Approximate values from a learned model for materials that may not exist (not calculations).

ML-r²SCAN+U predicts that Li3VCl6 in C2 has a mean electron mass of 11.6 m_e.

ML-r²SCAN+rVV10 predicts that RaGdCl5 in C2/c has a mean electron mass of 36 m_e.